Estimated by a model fitted to DFT

Task: estimate the ML-estimated r2SCAN+rVV10 result for P63/m Si3N4(0001) on Fd-3m C(111).
Answer: work of separation per unit area 5.14 J/m^2